Machine-learning estimates, not calculations

formula; theory; remark; W_sep [J/m^2]
cubic IrAs₃(110)/cubic BaZrO₃(110); ML-predicted r2SCAN+rVV10; -; 1.13
film of Cr(110) on C(111) (diamond type); ML-predicted r2SCAN+rVV10; this method failed its lab check; 2.8
Cmcm YSi(001) on R32 Ni3Se2(10-11); ML-predicted r2SCAN+rVV10; -; 1.8
Ir(001) on YOF(0001) (rhombohedral oxyfluoride structure); ML-predicted r2SCAN+rVV10; this method failed a lab check: a work of adhesion's change between two substrates; 0.56
P63/m Nb3S4(10-10) on F-43m GaSb(110); ML-predicted r2SCAN+rVV10; this method failed a lab check: work of separation; 0.98
Fm-3m Al(111) on R-3 MgPSe3(0001); ML-predicted r2SCAN+rVV10; this method failed a lab check: work of separation; 0.35
hexagonal MoN(11-20)/hexagonal Nb₂AlC(0001); ML-predicted r2SCAN+rVV10; -; 4.53
cubic LaZn(110)/hexagonal ZnO(10-10); ML-predicted r2SCAN+rVV10; this method failed a lab check: work of separation; 2.56
film of Ag(111) on MgB-ended aluminium diboride-structured MgB₂(10−14); ML-predicted r2SCAN+rVV10; this method has passed no lab check, and failed one on pairs that react; 1.95
rhombohedral GeTe(11-20)/orthorhombic K₂Se₃(100); ML-predicted r2SCAN+rVV10; -; 0.54
film of Ce(001) on CuAl2-structured Ta₂Si(112); ML-predicted r2SCAN+rVV10; this method has passed no lab check, and failed one on pairs that react; 3.2
Im-3m Li(110) on F-43m AlSb(111)A; ML-predicted r2SCAN+rVV10; this method failed a lab check: work of separation; 1.36